Compound, Space group, Case, Theory, Workfunction [eV]
SrAgGa, P-6m2, (11-22) facet, ML-r2SCAN, 3.08